RuAl/AlP (110) Schottky junction
functional: ML-r2SCAN meta-GGA
interface energy: 1.06 J/m²

K<sub>2</sub>Co<sub>2</sub>(SO<sub>4</sub>)<sub>3</sub> (P2<sub>1</sub>3, no. 198), (210)-oriented surface
functional: ML-r2SCAN meta-GGA
ionization energy: 5.46 eV